amorphous Ge19As9Se72 by ML-r2SCAN with HSE06's shift (remark: a learned potential made the glass; this method failed a lab check) => estimated Tauc gap 1.75 eV
glassy Si16Sb7Se35Te42 by ML-r2SCAN with HSE06's shift (remark: a learned potential made the glass; this method failed a lab check) => estimated Tauc gap 1.01 eV
glassy 51.5Al2O3-36.4CaO-12.1PbO (mol%) by ML-r2SCAN with HSE06's shift (remark: a learned potential made the glass; this method failed a lab check) => estimated Tauc gap 4.55 eV
glassy 58.7Ga2O3-41.3SiO2 (mol%) by ML-r2SCAN with HSE06's shift (remark: a learned potential made the glass; this method failed a lab check) => estimated Tauc gap 3.92 eV
amorphous Ta49Ni41Mg10 oxide by ML-r2SCAN with HSE06's shift (remark: a learned potential made the glass; this method failed a lab check) => estimated Tauc gap 4.58 eV
glassy 67.5ZrO2-12Sc2O3-8.4Ta2O5-12MgO (mol%) by ML-r2SCAN with HSE06's shift (remark: a learned potential made the glass; this method failed a lab check) => estimated Tauc gap 5.05 eV
glassy Sb4S82Te14 by ML-r2SCAN with HSE06's shift (remark: a learned potential made the glass; this method failed a lab check) => estimated Tauc gap 1.47 eV
glassy Ge16Se68Te16 by ML-r2SCAN with HSE06's shift (remark: a learned potential made the glass; this method failed a lab check) => estimated Tauc gap 1.31 eV
glassy Zr31Se41Te28 by ML-r2SCAN with HSE06's shift (remark: a learned potential made the glass; this method failed a lab check) => estimated Tauc gap 1.38 eV
glassy Ge13Sb10Se77 by ML-r2SCAN with HSE06's shift (remark: a learned potential made the glass; this method failed a lab check) => estimated Tauc gap 1.54 eV
amorphous Ge64S36 by ML-r2SCAN with HSE06's shift (remark: a learned potential made the glass; this method failed a lab check) => estimated Tauc gap 0.56 eV
glassy Hf0.91Sc0.09O0.654N0.867 by ML-r2SCAN with HSE06's shift (remark: a learned potential made the glass; this method failed a lab check) => estimated Tauc gap 3.09 eV
amorphous Ga62S38 by ML-r2SCAN with HSE06's shift (remark: a learned potential made the glass; this method failed a lab check) => estimated Tauc gap 1.14 eV
glassy Al0.5Hf0.32Zr0.18O1.085N0.443 by ML-r2SCAN with HSE06's shift (remark: a learned potential made the glass; this method failed a lab check) => estimated Tauc gap 3.90 eV
amorphous La46Ir25Al24B5 oxide by ML-r2SCAN with HSE06's shift (remark: a learned potential made the glass; this method failed a lab check) => estimated Tauc gap 3.92 eV
amorphous Ge67Si7Se26 by ML-r2SCAN with HSE06's shift (remark: a learned potential made the glass; this method failed a lab check) => estimated Tauc gap 0.56 eV
glassy 37.9Al2O3-38.6HfO2-23.4SrO (mol%) by ML-r2SCAN with HSE06's shift (remark: a learned potential made the glass; this method failed a lab check) => estimated Tauc gap 5.77 eV
amorphous Hf56Ba44 oxide by ML-r2SCAN with HSE06's shift (remark: a learned potential made the glass; this method failed a lab check) => estimated Tauc gap 5.24 eV
glassy Ti5Te51S44 by ML-r2SCAN with HSE06's shift (remark: a learned potential made the glass; this method failed a lab check) => estimated Tauc gap 0.70 eV
glassy 70.7TeO2-18.6Nb2O5-9.6GeO2-1.2Al2O3 (mol%) by ML-r2SCAN with HSE06's shift (remark: a learned potential made the glass; this method failed a lab check) => estimated Tauc gap 3.68 eV
glassy 57.6ZnO-24.7WO3-11.2Ga2O3-6.5In2O3 (mol%) by ML-r2SCAN with HSE06's shift (remark: a learned potential made the glass; this method failed a lab check) => estimated Tauc gap 3.71 eV
amorphous Ge29As16Sb14Te41 by ML-r2SCAN with HSE06's shift (remark: a learned potential made the glass; this method failed a lab check) => estimated Tauc gap 0.48 eV
amorphous Y80Sr20 oxide by ML-r2SCAN with HSE06's shift (remark: a learned potential made the glass; this method failed a lab check) => estimated Tauc gap 4.91 eV
glassy 51.5Al2O3-37.9HfO2-10.6WO3 (mol%) by ML-r2SCAN with HSE06's shift (remark: a learned potential made the glass; this method failed a lab check) => estimated Tauc gap 4.49 eV